Properties predicted by machine learning for real and hypothetical materials (not first-principles results)

[ML-r2SCAN] tetragonal Ga4IrZn3La2 (P-4m2, no. 115): cohesion energy calculated with SO coupling = 3.54 eV atom⁻¹
[ML-r2SCAN] SrYAuZn (F-43m): cohesion energy calculated with SO coupling = 3.23 eV atom⁻¹
[ML-r2SCAN] monoclinic RhCdBi2O6 (P2/m, no. 10): cohesion energy calculated with SO coupling = 3.76 eV atom⁻¹
[ML-r2SCAN] ScAuZnAl (F-43m): cohesion energy calculated with SO coupling = 3.73 eV atom⁻¹
[ML-r2SCAN] Ta4TlAuS8 (P42/ncm): cohesion energy calculated with SO coupling = 5.22 eV atom⁻¹
[ML-r2SCAN] cubic NbPuN2 (Fd-3m, no. 227): cohesion energy calculated with SO coupling = 6.25 eV atom⁻¹
[ML-r2SCAN] LaSc4Cu5 (P4/mmm): cohesion energy calculated with SO coupling = 4.19 eV atom⁻¹
[ML-r2SCAN] monoclinic Fe5Al14Ti3La (C2, no. 5): cohesion energy calculated with SO coupling = 4.24 eV atom⁻¹